Estimated by a model fitted to DFT

Ta4AlC3 (0001) with a Nb3Te (110) overlayer; surrogate r2SCAN+rVV10; work of separation W_sep: 4.36 J m-2
TlBr (110) with a bcc W (100) overlayer; surrogate r2SCAN+rVV10 (remark: this method failed a lab check: work of separation); work of separation W_sep: 1.5 J m-2
Fddd TiGe2(001) on Im-3m Nb(110); surrogate r2SCAN+rVV10; work of separation W_sep: 4.05 J m-2
Ca(111) on TaN(001) (rock salt structure); surrogate r2SCAN+rVV10 (remark: this method has passed no lab check, and failed one on pairs that react); work of separation W_sep: 1.53 J m-2
bcc W (110) with a TiB (001) overlayer; surrogate r2SCAN+rVV10; work of separation W_sep: 4.91 J m-2
Sr3SiO (100) with a Na (110) overlayer; surrogate r2SCAN+rVV10 (remark: this method failed a lab check: work of separation); work of separation W_sep: 0.44 J m-2
LaPb3 (110) with a SrSn (010) overlayer; surrogate r2SCAN+rVV10; work of separation W_sep: 1.06 J m-2
MgBr2 (0001) with a Li2O (111) overlayer; surrogate r2SCAN+rVV10; work of separation W_sep: 0.21 J m-2
NbB (111) with a CoPt (001) overlayer; surrogate r2SCAN+rVV10; work of separation W_sep: 4.56 J m-2
Mo2B (001) with a HfIr3 (100) overlayer; surrogate r2SCAN+rVV10; work of separation W_sep: 6.91 J m-2
Ba3SnO (110) with a Co2Si (100) overlayer; surrogate r2SCAN+rVV10; work of separation W_sep: 1.65 J m-2
cubic CdS (111)A with a Pt (111) overlayer; surrogate r2SCAN+rVV10 (remark: this method failed a lab check: work of separation); work of separation W_sep: 1.92 J m-2
c-BN (100) with a hexagonal C (0001) overlayer; surrogate r2SCAN+rVV10 (remark: this method failed a lab check: work of separation); work of separation W_sep: 0.44 J m-2
AlGaN2 (100) [wurtzite (11-20)] with a LuS (100) overlayer; surrogate r2SCAN+rVV10 (remark: this method failed a lab check: work of separation); work of separation W_sep: 2.34 J m-2
R-3m RbNdO2(0001) on I41/amd CaCrO4(100); surrogate r2SCAN+rVV10; work of separation W_sep: 0.65 J m-2
InP (100) with an InAs (100) overlayer; surrogate r2SCAN+rVV10; work of separation W_sep: 3.24 J m-2
Cmc21 WP2(021) on C2/m As2Te3(100); surrogate r2SCAN+rVV10 (remark: this method failed a lab check: work of separation); work of separation W_sep: 0.35 J m-2
R-3m Ti8C5(0001) on P63/mmc Pt2B(0001); surrogate r2SCAN+rVV10; work of separation W_sep: 6.25 J m-2
Ca (001)/Mo-terminated SrMoO3 (001) (cubic perovskite type) stack; surrogate r2SCAN+rVV10 (remark: this method has passed no lab check, and failed one on pairs that react); work of separation W_sep: 1.76 J m-2
Nb5Se4 (110) with an IrGe (001) overlayer; surrogate r2SCAN+rVV10; work of separation W_sep: 1.55 J m-2
SrHg (110) with a LaCu2 (10-11) overlayer; surrogate r2SCAN+rVV10; work of separation W_sep: 1.52 J m-2
P63/mmc Nb4AlC3(0001) on F-43m GaN(111)B; surrogate r2SCAN+rVV10 (remark: this method failed a lab check: work of separation); work of separation W_sep: 4.55 J m-2
Fd-3m YPt2(110) on C2/m Pt3Si(10-1); surrogate r2SCAN+rVV10; work of separation W_sep: 3.99 J m-2
CdSiAs2 (101) with a MgRh2O4 (100) overlayer; surrogate r2SCAN+rVV10; work of separation W_sep: 1.49 J m-2
I4/mmm SrGa4(112) on P21/m Pt6Si5(001); surrogate r2SCAN+rVV10; work of separation W_sep: 2.33 J m-2
Ge2Sb2Te5 (0001) with a PdAs2 (111) overlayer; surrogate r2SCAN+rVV10 (remark: this method failed a lab check: work of separation); work of separation W_sep: 0.84 J m-2
AlAs (110) with a RuAl (110) overlayer; surrogate r2SCAN+rVV10 (remark: this method failed a lab check: work of separation); work of separation W_sep: 2.29 J m-2
PdAs2 (100) with a LaZn5 (10-10) overlayer; surrogate r2SCAN+rVV10; work of separation W_sep: 2.35 J m-2
Fe3Al2Si4 (001) with a Pd (100) overlayer; surrogate r2SCAN+rVV10; work of separation W_sep: 4.84 J m-2
Pm-3m Pd3Sn(111) on Pm-3n V3Ge(100); surrogate r2SCAN+rVV10; work of separation W_sep: 3.27 J m-2
SrZn2P2 (0001) with a Ru4Si3 (001) overlayer; surrogate r2SCAN+rVV10 (remark: this method failed a lab check: work of separation); work of separation W_sep: 1.92 J m-2
SrPd5 (0001) with a TaIr3 (111) overlayer; surrogate r2SCAN+rVV10; work of separation W_sep: 4.49 J m-2